Estimated by a model fitted to DFT

hexagonal Co(10-10)/Pt(100) interface by ML-r2SCAN+rVV10 → ideal work of separation 4.31 J/m^2
ZrW2(100)/Ir2Si(100) interface by ML-r2SCAN+rVV10 → ideal work of separation 6.17 J/m^2
Pt2Ge3(100)/Nb3B4(001) interface by ML-r2SCAN+rVV10 → ideal work of separation 4.29 J/m^2
V8N(110)/RbAu(110) interface by ML-r2SCAN+rVV10 (remark: this method failed a lab check: work of separation) → ideal work of separation 1.65 J/m^2
BaAgSb(11-20)/KO(111) interface by ML-r2SCAN+rVV10 → ideal work of separation 0.62 J/m^2
MoB(001)/FeRh(100) interface by ML-r2SCAN+rVV10 → ideal work of separation 5.24 J/m^2
InAs(110)/AgGaS2(101) interface by ML-r2SCAN+rVV10 → ideal work of separation 0.76 J/m^2
Fm-3m SnF3(111) on P-3m1 CaO2H2(0001) by ML-r2SCAN+rVV10 → ideal work of separation 0.38 J/m^2
TlBr(110)/SiSe2(010) interface by ML-r2SCAN+rVV10 → ideal work of separation 0.21 J/m^2
YH2(110)/PaAs2(001) interface by ML-r2SCAN+rVV10 → ideal work of separation 1.39 J/m^2
Fm-3m TiC(100) on Cmcm CaPtO3(010) by ML-r2SCAN+rVV10 (remark: this method failed a lab check: work of separation) → ideal work of separation 1.81 J/m^2
Be(0001) on Nb2C(01−11) (anti-CdI2 structure) by ML-r2SCAN+rVV10 (remark: this method has passed no lab check, and failed one on pairs that react) → ideal work of separation 3.62 J/m^2
TiSe(10-10)/AgI(110) interface by ML-r2SCAN+rVV10 (remark: this method failed a lab check: work of separation) → ideal work of separation 0.58 J/m^2
Nb4N5(001)/W5Si3(100) interface by ML-r2SCAN+rVV10 → ideal work of separation 2.48 J/m^2
RbTbSe2(0001)/BaHCl(001) interface by ML-r2SCAN+rVV10 → ideal work of separation 0.15 J/m^2
Th3P4(110)/FeSe2(010) interface by ML-r2SCAN+rVV10 → ideal work of separation 1.27 J/m^2